ErGa4Fe3O12 / ML-estimated volume per atom V₀ / 10.36 Å³
IIRC the ML-estimated average volume per atom of Sr2MgSb10H32O44 is around 10.1 Å³.
The ML-estimated total thermal conductivity of KBiSO has a value of 1.46 W/m·K.
yeah neodymium zirconium titanium oxide (Nd2Zr1.76Ti0.24O7) has an ML-estimated elastic constant C11 of 330 GPa
Im-3 Sr0.94Fe4Sb12.06As0.02? ML-estimated phonon thermal conductivity is 0.83 W/(m K).
Working with copper silicide (CuSi2)? Remember its ML-estimated elastic constant C33 is 210 gigapascals.
Parameter used for Ba2Sc4Ta2Ni3S16 — ML-estimated band gap: 0.15 electronvolts
yeah Cs13Mg2B5O16 has an ML-estimated band gap E_g of 4.3 electronvolts
The ML-estimated thermal conductivity κ exhibited by cesium silver beryllium fluoride (CsAgBe2F6) is 0.0079 W/(cm K).
As for Cu2Sn0.27Si0.73S3, its ML-estimated bandgap is 2.01 electron volts.
The ML-estimated Debye temperature of cerium nickel phosphide (CeNi2P2) equals 413 K.
Moreover, barium iron silicide (BaFeSi3) has an ML-estimated Debye temperature of 360 K.
Ta4FeRh3's ML-estimated Debye θ is 256 kelvins.
Slide 4: Ti3Ni3Bi4 intermetallic at a glance
ML-estimated thermal conductivity: 0.0181 W/(cm K)
Cd2Sn intermetallic has an ML-estimated ΔH_f that is -0.04 eV atom⁻¹.
cesium mercury iodide (Cs4HgI6) — ML-estimated refractive index: 1.82